Learned estimates of DFT results for materials that may not exist.

LaRuScF in P21/m; ML-r²SCAN; elastic constant (C66): 35 GPa
Y9Fe5Ge6 in Cmmm; ML-r²SCAN; Poisson ratio: 0.25
Ca3Ni4Mn(SO4)8 in C2/m; ML-r2SCAN+rVV10 shifted to the HSE06 gap; refractive index at 589 nm: 1.7
La4MgAl5 in P4/mmm, neutral lanthanum-site vacancy (V_{La}), La-rich; ML-r²SCAN; unrelaxed formation energy: 2.4 eV
K8Ge3H5F11 in R-3m; ML-r2SCAN+rVV10 shifted to the HSE06 gap; birefringence at long wavelengths: 0.022
Ba2AuAl3Ge4 in P-4m2; ML-r²SCAN; rms Fermi velocity: 8 ×10⁵ m/s
Mg3B7O13I in R3c; ML-r2SCAN+U shifted to the HSE06 gap; Abbe number: 61
CoAg2F9 in C2; ML-HSE; estimated least direct gap: 2.0 eV
RbCd2Cl5 in Cmcm; ML-r2SCAN+rVV10; distance to the next valence band: 0.00 eV
Sr2MgZn3Al4 in P-4m2; ML-r²SCAN; elastic constant (C44): 42 GPa
Sc4Sb3P in Cmmm; ML-r²SCAN; bulk over shear modulus: 1.7
LiSmSe2 in R-3m; ML-r²SCAN; Young's modulus: 61 GPa
AuAlCr4Se8 in P212121, absolute temperature 300 K; ML-r²SCAN; frequency below which heat is carried (50%): 31 cm-1
In11H11CuNO7 in P-1; ML-r2SCAN+rVV10; elastic constant (C66): 18 GPa
AgPF6 in Fm-3m; ML-r2SCAN with spin–orbit coupling; valence spin splitting coefficient α: 0.000 eV Å
Ir(111) on W-ended W2B(001) (CuAl2 structure); ML-r2SCAN+rVV10 (remark: this method failed a lab check); contact angle: 3 degrees